# Neural-network predictions for materials that may not exist

We ran ML-r²SCAN+U on Li2NiO2 (Cmc21) and found that its largest atom-resolved magnetic moment is 1.5 μB.
We ran ML-r²SCAN+U on Mn2NbSbO6 (Pnma) and found that its largest atom-resolved magnetic moment is 4 μB.
When NiGe3O6 (P21/c) is calculated with ML-r²SCAN+U, the largest atom-resolved magnetic moment is 1.8 μB.
When YMo3(BO3)4 (C2/c) is calculated with ML-r²SCAN+U, the largest atom-resolved magnetic moment is 1.8 μB.
We ran ML-r²SCAN+U on CrRu(LaO3)2 (R-3) and found that its largest atom-resolved magnetic moment is 2.4 μB.
When V3(YO4)2 (R-3m) is calculated with ML-HSE, the largest atom-resolved magnetic moment is 1.5 μB.
When Cu3SCl2 (Imm2) is calculated with ML-r²SCAN+D4, the largest atom-resolved magnetic moment is 0.21 μB.
When ThCoGa4 (Cmcm) is calculated with ML-r²SCAN, the largest atom-resolved magnetic moment is 0.7 μB.